Approximate values from a learned model for known or invented materials (not simulated directly)

We ran ML-r2SCAN on a (210) slab of Mn2SnO5 (Pnma) and found that its E_vac − E_VBM is 5.95 eV.
We ran ML-r2SCAN on a (010) slab of Na2Bi4O7 (P-1) and found that its E_vac − E_VBM is 4.97 eV.
We ran ML-r2SCAN+rVV10 on the (001) surface of Na2MgSe2 (Ibam) and found that its E_vac − E_VBM is 4.80 eV.
When the (110) surface of Ba2Cd(BO3)2 (Ccce) is calculated with ML-r2SCAN, the E_vac − E_VBM is 4.66 eV.
We ran ML-r2SCAN on the (11-20) surface of Sr3CrIn7N11 (P63mc) and found that its E_vac − E_VBM is 4.05 eV.
We ran ML-r2SCAN on a (100) slab of GeSiTe3 (C2) and found that its E_vac − E_VBM is 5.26 eV.
When a (010) slab of MgSbI5 (C2/c) is calculated with ML-r2SCAN, the E_vac − E_VBM is 6.40 eV.
When a (001) slab of Sr3Zr2O7 (Cmcm) is calculated with ML-r2SCAN, the E_vac − E_VBM is 5.55 eV.
When a (10-10) slab of Ni2InGaO5 (P63/mmc) is calculated with ML-r2SCAN, the E_vac − E_VBM is 5.28 eV.
We ran ML-r2SCAN on a (110) slab of SiGe (F-43m) and found that its E_vac − E_VBM is 5.02 eV.
When a (100) slab of PbSr2Se4 (Pnma) is calculated with ML-r2SCAN, the E_vac − E_VBM is 5.44 eV.
When a (113) slab of BaCdTiTe4 (Ama2) is calculated with ML-r2SCAN, the E_vac − E_VBM is 5.26 eV.